{"compound": "normal spinel nickel(II) aluminate", "method": "ML-r2SCAN and HSE06", "single-crystal elastic constant C12 [GPa]": 176}